# Predictions of a model fitted to DFT for known or invented materials (not calculations)

AgCdGaS3 in Cm was studied in ML-DFT-r2SCAN, where its isotope-pure κ_ph at T = 300 K, averaged over directions (BTE, r2SCAN) equals 1.55 W/(m·K).

NiSeO2 in P1 (at 300 K) was studied in ML-r2SCAN+U, where its lattice thermal conductivity κ_l in the absence of isotopic disorder equals 2.05 W/(m·K).

SrNb4VO12 in P1 (at 300 K) was studied in ML-r2SCAN+U, where its lattice thermal conductivity κ_l in the absence of isotopic disorder equals 2.41 W/(m·K).

Within ML-r2SCAN+rVV10, Hg4Ga2Se6IBr in P1 (temperature: 300) is found to have an isotope-pure κ_ph at T = 300 K, averaged over directions (BTE, r2SCAN) of 0.42 W/(m·K).